ML estimates for materials that may not exist (not simulated directly):

[ML-DD-RSH-CAM] InAl7N8 in Cm, Eu on In's site (remark: further charges may be stable): E(0/-) - E_VBM = 3.60 eV
[ML-r2SCAN with HSE06 band edges] GaAl3P4 in P-43m, N on P's site (remark: further charges may be stable): E(0/-) - E_VBM = 2.46 eV
[ML-r2SCAN with HSE06 band edges] ZnSnP2 in I-42d, As dopant on a Zn site (AsZn) (remark: further charges may be stable): E(0/-) - E_VBM = 1.50 eV
[ML-r2SCAN with HSE06 band edges] LaBS3 in Pna21, La vacancy (remark: further charges may be stable): E(0/-) - E_VBM = 0.92 eV
[ML-DFT-HSE06] Li2ZnSnSeO3 in P1, Co dopant on a Zn site (CoZn) (remark: further charges may be stable): E(0/-) - E_VBM = 3.19 eV
[ML-DFT-HSE06] Sr2NiIrO6 in C2/m, Gd dopant on a Ni site (GdNi) (remark: further charges may be stable; 4f levels left out): E(0/-) - E_VBM = 1.89 eV
[ML-DFT-HSE06] CuBSe2 in Pna21, As on Se's site (remark: further charges may be stable): E(0/-) - E_VBM = 0.50 eV
[ML-r2SCAN with HSE06 band edges] AlIn4Ga3AsP7 in I4/mcm, Mg on Ga's site (remark: further charges may be stable): E(0/-) - E_VBM = 0.04 eV
[ML-r2SCAN+rVV10 with HSE06 band edges] MgCd2Te3 in Cc, Mg-site vacancy (VMg) (remark: further charges may be stable): E(0/-) - E_VBM = 0.63 eV
[ML-r2SCAN+rVV10 with HSE06 band edges] CdInSbTe in R3m, Mn on In's site (remark: further charges may be stable): E(0/-) - E_VBM = 0.17 eV
[ML-r2SCAN+rVV10 with HSE06 band edges] ordered Mg0.5Hg0.5Se0.5S0.5 in R3m, Mg on the S site (MgS) (remark: further charges may be stable): E(0/-) - E_VBM = 1.28 eV
[ML-r2SCAN with HSE06 band edges] Zr2Al3SN5 in Immm, N vacancy (remark: further charges may be stable): E(0/-) - E_VBM = 2.12 eV